## C₁₂H₁₂N₂O₇ [P2₁2₁2]
ML-HSE06 results
predicted band gap: 3.80 eV

## In₂MgSrO₅ [P2₁/m]
ML-HSE06 results
predicted band gap: 3.42 eV